{"compound": "amorphous Ge35Ti32Ga25Ta8 oxide", "method": "ML-r2SCAN+rVV10", "remark": "a learned potential made the glass", "mass density (ρ) [g/cm³]": 4.52}
{"compound": "amorphous P0.53Zr0.47O2.27", "method": "ML-r2SCAN+rVV10", "remark": "a learned potential made the glass", "mass density (ρ) [g/cm³]": 3.69}
{"compound": "amorphous Al76La18Mg6 oxide", "method": "ML-r2SCAN+rVV10", "remark": "a learned potential made the glass", "mass density (ρ) [g/cm³]": 3.89}
{"compound": "amorphous Si0.21Te0.11S0.68", "method": "ML-r2SCAN+rVV10", "remark": "a learned potential made the glass", "mass density (ρ) [g/cm³]": 2.45}